Approximate values from a learned model for real and hypothetical materials (not calculations).

amorphous Si21In7Sb45Se27 was studied in ML-r2SCAN+rVV10 (remark: a learned potential made the glass), where its Young's modulus (Y) equals 31.9 GPa.